Estimated by a model fitted to DFT

## sinoite (Si2N2O), one Te atom in place of a host O atom immediately neighbouring an interstitial C atom
ML-HSE06 results
remark: shallow levels aren't counted
transition level below conduction band (+1/0): 4.31 eV